Estimated by a model fitted to DFT

bulk hexagonal BN, Sn_B substitution next to a Li interstitial by ML-predicted HSE06 → binding energy evaluated at the conduction band's bottom 1.7 eV
zinc-blende GaAs [F-43m], Hf atom occupying a Ga site beside Hf replacing a Ga atom by ML-predicted HSE06 → fixed-charge binding energy for Hf_Ga(+1) + Hf_Ga(+1) → Hf_Ga–Hf_Ga(+2) -0.25 eV
c-Si, nearest-neighbour configuration of an extra Na atom between lattice sites and a single H interstitial by estimated HSE06 → binding energy of the complex formed via H_i(+1) + Na_i(+1) → H_i–Na_i(+2) -0.32 eV
HfSiO4 [I41/amd], S in place of one O atom next to Si at a Hf site by surrogate HSE06 → binding energy (positive if they attract) (between neutral defects) 1.61 eV
ZnO [P63mc], Fe_Zn with a neighbouring V_Zn with charge 0, wurtzite by ML-estimated r2SCAN → migration energy 1.18 eV
monoclinic ZrO2, La_Zr-Fe_i complex by estimated HSE06 → E_B (neutral) 3.46 eV
α-quartz SiO2, complex of the O interstitial and Al substituting for Si at nearest-neighbour separation by ML-HSE06 → energy released by the reaction Al_Si(-1) + O_i(-2) → Al_Si–O_i(-3) -1.47 eV
ferroelectric orthorhombic HfO2, S_O-Na_i complex by surrogate HSE06 (remark: shallow levels aren't counted) → charge transition level (-2/-3) below the conduction band minimum 0.11 eV
wurtzite AlN [P63mc], extra, interstitial H atom paired with an extra, interstitial N atom by ML-HSE06 → neutral-state association energy 3.86 eV
rhombohedral LiTaO3, Sn atom at an interstitial site carrying total charge +2 by estimated HSE06 → kinetic barrier to long-range diffusion 1.71 eV
CaF2 [Fm-3m], nearest-neighbor pair of a Co_i interstitial and a Mg atom occupying a Ca site by ML-predicted HSE06 (remark: shallow levels aren't counted) → ε(0/-1) referenced to the valence band edge 8.24 eV
bixbyite In2O3, Se on O's site next to interstitial Cu by surrogate HSE06 → binding energy (positive if they attract) (Se_O(0) + Cu_i(+1) → Se_O–Cu_i(+1)) 0.42 eV
monoclinic Ga2O3, one Hf atom in place of a host Ga atom directly beside Ba occupying one Ga site by ML-HSE06 → equilibrium binding energy at the host's own trapped hole's level -0.45 eV
rutile SnO2, Hf_Sn-N_i complex by ML-estimated HSE06 → binding energy (positive if they attract) (Hf_Sn(0) + N_i(-1) → Hf_Sn–N_i(-1)) 0.53 eV
SiGe, ordered as zinc blende (the real alloy is random), complex of In at a Si site and Sc at a Ge site by ML-HSE06 (remark: shallow levels aren't counted) → position of the -1/-2 level above the VBM 0.45 eV
hexagonal GaN, defect pair of a Br substitutional on N and an interstitial vanadium atom by estimated HSE06 hybrid DFT → pairing energy for Fermi energy at the valence band edge (> 0 is attractive) -2.09 eV
MgO [Fm-3m], substitutional Na on the Mg site immediately neighbouring C substituting for O by estimated HSE06 (remark: shallow levels aren't counted) → ε(-2/-3) − E_V 4.93 eV
bixbyite Sc2O3, Li on the Sc site paired with a Sc vacancy, q = -5 by surrogate HSE06 → migration barrier 1.83 eV
cubic diamond (C), vacancy neighboring vanadium on a lattice site by estimated HSE06 → pairing energy for (vanadium_C-V_C)^+ formed from vanadium_C^+ + V_C^0 (isolated defects minus complex) 6.6 eV
β-Si3N4 [P63/m], O occupying one N site and Sc substituting for Si on neighbouring sites by ML-estimated HSE06 → fixed-charge binding energy for O_N(-3) + Sc_Si(-1) → O_N–Sc_Si(-4) -1 eV
zinc-blende InP, Ni at an interstitial site directly beside a single Cd atom replacing In by ML-HSE06 (remark: shallow levels aren't counted) → +1/0 level, VBM-referenced 0.61 eV
4H-SiC, Fe_C-O_i complex by ML-estimated HSE06 → equilibrium binding energy at the valence band's top 1 eV
MoS2, Cl(i) with charge +1, bulk 2H by surrogate r2SCAN → rate-limiting migration barrier 0.72 eV
Al2O3 [C2/m], Ta migration by the vacancy mechanism, θ-phase, on Al's site, paired with a vacancy of Al, charge -1 by ML-predicted r2SCAN → diffusion barrier 3.06 eV